Output of a DFT surrogate for known or invented materials (not first-principles results)

TcPdAu6 [#12] / ML-r2SCAN+rVV10 / density: 17.2 g/cm^3
C18H8Zn3N3O3 [#15] / ML-r2SCAN + spin-orbit coupling / conduction-band spin-splitting constant α: 0.0000 eV Å
Ir3Si(001) (I4/mcm)/Pd(111) (Fm-3m) interface / ML-r2SCAN+rVV10 / work function difference (Ir3Si minus Pd): -0.04 eV
Ac3YIr2OsAu2 [#47] / ML-r2SCAN / unscreened Drude plasma frequency ħω_p: 3.29 eV
CaIr2PdN [#123] / ML-r2SCAN / interband ε2 at 5 eV: 6.00
Cs2NaScCl6 [Fm-3m] / ML-r2SCAN + spin-orbit coupling / SOC-induced valence-band spin splitting: 0.00 meV
Ni9InSi2 [#123] / ML-r2SCAN / interband ε2 at 1.25 eV: 65
BaLa2S4 [P1], at 300 K / ML-r2SCAN+rVV10 / off-diagonal contribution to lattice thermal conductivity in percent: 13.2